crystal  symmetry  method  formation energy with SOC [eV atom⁻¹]
HfTiInN  P-3m1  ML-DFT-r2SCAN  -1.17
EuGe  P4/mmm  ML-DFT-r2SCAN  -0.74
LiSr4BiTe3  P4/nmm  ML-r2SCAN+rVV10  -1.66
Pd5Sn2  Ibam  ML-DFT-r2SCAN  -0.44